# ML estimates for possibly hypothetical materials (not first-principles results)

ML-r2SCAN meta-GGA run on monoclinic Ca(SCN)2 (space group C2/c) finished: elastic constant (C11) = 61 GPa
ML-r2SCAN+rVV10 run on triclinic C4H8Ge2Sb2S (space group P-1) finished: elastic constant (C11) = 32 GPa